Calculated results with some random noise added

{"formula": "GeO2", "sg": "P3121", "case": "S_int carrying total charge +2, α-quartz", "xc": "approximate r2SCAN", "energy barrier for diffusion (excluding formation) (in all three dimensions) [eV]": 1.68}
{"formula": "GaN", "sg": "P63mc", "case": "Sn in interstitial configuration carrying total charge +4, wurtzite", "xc": "approximate r2SCAN", "remark": "In r2SCAN a form with the displaced host atom further from the guest, or the host further rearranged, lies up to 0.5 eV below the lowest compact form", "migration barrier (within the (0 0 1) plane) [eV]": 1.82}
{"formula": "fluorite CaF2", "case": "+3 state of diffusing Al interstitials", "xc": "approximate r2SCAN", "remark": "2 of the search's elastic bands or relaxations gave no result, which could hide a lower path", "diffusion barrier (in all three dimensions) [eV]": 2.16}
{"formula": "ZrSiO4", "case": "In(i) with charge +1, zircon-type", "xc": "approximate HSE06", "migration enthalpy (along [0 0 1]) [eV]": 0.05}
{"formula": "HfO2", "sg": "P21/c", "case": "Mg substituting Hf and migrating via a Hf vacancy [-6], monoclinic", "xc": "approximate HSE06", "remark": "The guest and the vacancy have formal charges of one sign, so they may repel, and be kept together only by the definition", "migration enthalpy (along [0 0 1]) [eV]": 1.84}
{"formula": "TiO2", "sg": "P42/mnm", "case": "Sc on Ti moving with a neighbouring V_Ti carrying total charge -5, rutile", "xc": "approximate r2SCAN", "remark": "The guest and the vacancy have formal charges of one sign, so they may repel, and be kept together only by the definition", "migration energy (in all three dimensions) [eV]": 1.46}